A fitted model's guesses.

compound, space group, theory, formation energy from the elements [eV/atom]
CaAuGe2Al, Imm2, ML-r2SCAN meta-GGA, -0.5
strontium manganese indium selenide Sr2MnInSe5, Cmc21, ML-r2SCAN+rVV10, -1.4
magnesium copper selenide MgCu3Se4, Pmc21, ML-r2SCAN+rVV10, -0.4
YbBPO5, P3221, ML-HSE06 hybrid DFT, -2.8
CaGa2I8, C2/m, ML-r2SCAN+rVV10, -0.9
thallium aluminum oxide TlAlO2, Pna21, ML-r2SCAN meta-GGA, -2.3
La2GeP, Cmcm, ML-r2SCAN meta-GGA, -1.4
La2SnIn2, C2/m, ML-r2SCAN meta-GGA, -0.7